Estimated by a model fitted to DFT

Within ML-r2SCAN, In_i(+3) in CaF2 (Fm-3m) (fluorite-type) is found to have a migration barrier of 2.36 eV.